Compound; Space group; System; Functional; Result
CdNa₄Cs₂H₈; P2₁/c, monoclinic; -; ML-r2SCAN shifted to the HSE06 gap; birefringence at 589 nm 0.012
Fe3O4Br2; C2/m; -; ML-r2SCAN+U shifted to the HSE06 gap; efficiency of an ideal solar cell 0.5 μm thick by direct absorption 23 %
Ba3Sr3Sb2N2; P63/mmc; at 300 K; ML-r2SCAN+rVV10; frequency below which heat is carried (90%) 224 cm-1
BiTc₃Zn₃Ti₈Ca₃P₃; Cmcm, orthorhombic; -; ML-DFT-r2SCAN; absorption of a small sphere in water (400 to 700 nm) 13 μm²/μm³
TlCs₅I₆; C2/m, monoclinic; -; ML-r2SCAN shifted to the HSE06 gap+SOC; refractive index at long wavelengths 1.8
Zn₈Ca₃Y₃; Immm, orthorhombic; -; ML-DFT-r2SCAN; interband ε2 (5 eV) 6.0
MnCa₃O₂F₆; P-3m1, trigonal; -; ML-r2SCAN+U+rVV10 shifted to the HSE06 gap; refractive index at 589 nm (across c) 1.7
Y2Sc4Ge3S12; P2/m; -; ML-r2SCAN+rVV10 and r2SCAN; highest polar longitudinal frequency 395 cm-1